PtTiBa [P4/nmm]
functional: ML-r2SCAN meta-GGA
shear modulus: 12.5 GPa

a-Zr₂₆.₁Al₁₄.₇O₂₉.₆N₂₉.₆
functional: ML-r²SCAN with HSE06's shift
remark: a learned potential made the glass; this method failed a lab check
predicted Tauc gap: 3.26 eV

a-Hf₂₁.₇Si₆.₇Zr₅O₆₆.₇
functional: ML-r²SCAN with HSE06's shift
remark: a learned potential made the glass; this method failed a lab check
predicted Tauc gap: 5.50 eV

antifluorite-structured Li₂O(111) covered by CuAu(101)
functional: ML-r²SCAN+rVV10
remark: this method failed a lab check
work of separation: 0.65 J/m²

InOs₃Sc₄ [P321], V_Os⁰, osmium chemical potential at its upper limit
functional: ML-r2SCAN meta-GGA
defect formation energy: 0.77 eV

Ba-doped hcp-Co at 750 K
functional: ML-r2SCAN meta-GGA
free energy of segregation to grain boundaries: -2.04 eV

Nb₆Ca₃O₁₁ [P3̄m1], N_O
functional: ML-HSE06 hybrid DFT
remark: further charges may be stable
transition level above valence band (0/-1): 0.37 eV

a-Ti₂₉.₆Mg₃.₅Al₁.₇O₆₅.₂
functional: ML-r²SCAN+rVV10
remark: a learned potential made the glass
formation energy: -3.28 eV/atom

ScGa4Pt4 [I4/mmm]
functional: ML-r2SCAN meta-GGA
bulk modulus: 156 GPa

SrTiO₃/PbSnO₃, strained to SrTiO₃ (001)
functional: an ML model of a dielectric-dependent hybrid with spin–orbit coupling
remark: this method failed a lab check
hole barrier from the first layer into the second: -0.31 eV

W₃O₁₁VF [P1]
functional: ML-HSE06+D3
energy of formation: -2.24 eV per atom

Zr₃Ba₄S₁₀ [I4/mmm]
functional: ML-r²SCAN+rVV10
mean electron mass: 0.28 electron masses

Ti₅Si₃ on top of N-terminated diamond(111)
functional: ML-r²SCAN with HSE06 band edges
remark: this method failed a lab check
electron barrier: 1.11 eV

Hf4Fe4Si7 [I4/mmm], (100) surface
functional: ML-r2SCAN meta-GGA
work function: 4.36 eV

β-Al₀.₅In₀.₂₅Ga₁.₂₅O₃/β-Al₁.₅Ga₀.₅O₃, strained to β-Al₀.₅In₀.₂₅Ga₁.₂₅O₃ (001)
functional: an ML model of a dielectric-dependent hybrid with spin–orbit coupling
remark: this method failed a lab check
electron barrier from the first layer into the second: 1.03 eV

Ga₁₁ZnTi₄ [P4/mmm]
functional: ML-r2SCAN meta-GGA
bulk modulus: 112 GPa